Machine-learning estimates, not calculations

We ran ML-r²SCAN+rVV10 on Ir3Si(101) on top of HoHg(110) and found that its work of separation is 3.63 J/m².
When I4/m Hf5Te4(110) on Fm-3m Pb(100) is calculated with ML-r²SCAN+rVV10, the work of separation is 0.85 J/m².
We ran ML-r²SCAN+rVV10 on Bi2Ir2O7(111) on top of Nb3Pt(111) and found that its work of separation is 4.02 J/m².
We ran ML-r²SCAN+rVV10 on Fm-3m LaTe(100) on F-43m ZrCoBi(110) (remark: this method failed a lab check: work of separation) and found that its work of separation is 1.29 J/m².
We ran ML-r²SCAN+rVV10 on P6/mmm SrAg5(10-10) on C2/m Nb2Se(100) and found that its work of separation is 1.39 J/m².
We ran ML-r²SCAN+rVV10 on WB(001) on top of NaI(110) (remark: this method failed a lab check: work of separation) and found that its work of separation is 0.56 J/m².
When P-62m TaN(10-10) on P4/nmm ZrS(001) is calculated with ML-r²SCAN+rVV10, the work of separation is 1.99 J/m².
We ran ML-r²SCAN+rVV10 on CaIn2P2(10-10) on top of TiCoSb(110) and found that its work of separation is 1.44 J/m².
We ran ML-r²SCAN+rVV10 on Ti3Al(0001) on top of ε-GaSe(0001) (remark: this method failed a lab check: work of separation) and found that its work of separation is 1.24 J/m².
We ran ML-r²SCAN+rVV10 on I4/mcm Ta5Si3(101) on I4/mmm KAgO(110) (remark: this method failed a lab check: work of separation) and found that its work of separation is 2.08 J/m².
When P63/mmc Zr2InN(0001) on R-3m MgB9N(0001) is calculated with ML-r²SCAN+rVV10 (remark: this method failed a lab check: work of separation), the work of separation is 3.52 J/m².
When Ba2NF(01-12) on top of ZnSe(111)A is calculated with ML-r²SCAN+rVV10, the work of separation is 0.57 J/m².
When MoGe2(001) on top of Zr2Ni(101) is calculated with ML-r²SCAN+rVV10, the work of separation is 3.96 J/m².
When Pm-3m Ti3AlN(111) on R-3m CuInO2(01-12) is calculated with ML-r²SCAN+rVV10 (remark: this method failed a lab check: work of separation), the work of separation is 3.24 J/m².
When CaBr2(100) on top of cubic SrZrO3(100) is calculated with ML-r²SCAN+rVV10, the work of separation is 0.31 J/m².
We ran ML-r²SCAN+rVV10 on CaHBr(001) on top of MgTe(11-20) and found that its work of separation is 0.17 J/m².
When Pnma SrNbO3(010) on Pm-3m NdCd(110) is calculated with ML-r²SCAN+rVV10, the work of separation is 2.05 J/m².
We ran ML-r²SCAN+rVV10 on Fd-3m HfW2(100) on I-42m Cu2CdSiTe4(001) (remark: this method failed a lab check: work of separation) and found that its work of separation is 2.91 J/m².
When I4/mcm Hf2Si(101) on Pnma NiGe(011) is calculated with ML-r²SCAN+rVV10, the work of separation is 3.08 J/m².
We ran ML-r²SCAN+rVV10 on Co(0001) on B-ended ReB2(0001) (rhenium diboride structure) (remark: this method has passed no lab check, and failed one on pairs that react) and found that its work of separation is 4.12 J/m².
We ran ML-r²SCAN+rVV10 on VIr3(100) on top of CaWO4(101) (remark: this method failed a lab check: work of separation) and found that its work of separation is 1.13 J/m².
We ran ML-r²SCAN+rVV10 on R3m Sb2TeSe2(0001) on F-43m GaAs(111)A and found that its work of separation is 0.35 J/m².
When Pmmn Cu3Ge(001) on Pm-3m Ti3AlN(100) is calculated with ML-r²SCAN+rVV10, the work of separation is 2.96 J/m².
When TbMg(100) on top of ThRh3(110) is calculated with ML-r²SCAN+rVV10, the work of separation is 4.03 J/m².